Calculated results with some random noise added

approximate HSE06 gives a complex of boron replacing a silicon atom and tin replacing a silicon atom in α-quartz SiO2 (remark: the host may rearrange around B_Si–Sn_Si(-3); B_Si–Sn_Si(-3) may not be converged) a -1/-3 transition level relative to the CBM (downward) of 1 eV.